Estimates for ideal, clean interfaces

{"formula": "bcc Cr(110)/cubic SnTe(100) stack", "xc": "ML-r2SCAN+rVV10", "remark": "this method failed a lab check: work of separation", "interfacial work of separation [J/m2]": 2.3}
{"formula": "cubic TaN(100)/cubic LiZn(111) stack", "xc": "ML-r2SCAN+rVV10", "interfacial work of separation [J/m2]": 1.5}
{"formula": "Pm-3m NbIr3(110) on P63/mmc Cd(10-10)", "xc": "ML-r2SCAN+rVV10", "interfacial work of separation [J/m2]": 3.6}
{"formula": "cubic Ba3SnO(100)/orthorhombic SrNbO3(101) stack", "xc": "ML-r2SCAN+rVV10", "interfacial work of separation [J/m2]": 2.2}
{"formula": "Ru(0001) on SrSnO3(001) (orthorhombic perovskite structure)", "xc": "ML-r2SCAN+rVV10", "remark": "this method failed a lab check: a work of adhesion's change between two substrates", "interfacial work of separation [J/m2]": 2.2}
{"formula": "trigonal Ta2C(0001)/orthorhombic ZnGeN2(100) stack", "xc": "ML-r2SCAN+rVV10", "remark": "this method failed a lab check: work of separation", "interfacial work of separation [J/m2]": 4.1}
{"formula": "tetragonal Nb4N5(100)/orthorhombic V2MoO8(010) stack", "xc": "ML-r2SCAN+rVV10", "remark": "this method failed a lab check: work of separation", "interfacial work of separation [J/m2]": 2.7}
{"formula": "tetragonal K2UO4(001)/hexagonal SrAs(10-10) stack", "xc": "ML-r2SCAN+rVV10", "interfacial work of separation [J/m2]": 0.4}
{"formula": "bcc Mo(110)/ε-GaSe(0001) stack", "xc": "ML-r2SCAN+rVV10", "remark": "this method failed a lab check: work of separation", "interfacial work of separation [J/m2]": 1.2}
{"formula": "bcc K(111)/rhombohedral Bi2Se3(0001) stack", "xc": "ML-r2SCAN+rVV10", "remark": "this method failed a lab check: work of separation", "interfacial work of separation [J/m2]": 0.9}
{"formula": "monoclinic NbSe3(001)/cubic LaSn3(100) stack", "xc": "ML-r2SCAN+rVV10", "interfacial work of separation [J/m2]": 1.5}
{"formula": "Cmcm BaPdS2(110) on Fm-3m SnTe(110)", "xc": "ML-r2SCAN+rVV10", "interfacial work of separation [J/m2]": 0.5}
{"formula": "F-43m BP(100) on Fm-3m SnF3(100)", "xc": "ML-r2SCAN+rVV10", "interfacial work of separation [J/m2]": 1.3}
{"formula": "R-3m NaYS2(0001) on Fm-3m TbN(100)", "xc": "ML-r2SCAN+rVV10", "interfacial work of separation [J/m2]": 0.5}
{"formula": "hexagonal ZrNi3(10-10)/tetragonal Ga2Te5(100) stack", "xc": "ML-r2SCAN+rVV10", "remark": "this method failed a lab check: work of separation", "interfacial work of separation [J/m2]": 2.3}
{"formula": "monoclinic CuAl(001)/perovskite NdScO3(001) stack", "xc": "ML-r2SCAN+rVV10", "remark": "this method failed a lab check: work of separation", "interfacial work of separation [J/m2]": 1.7}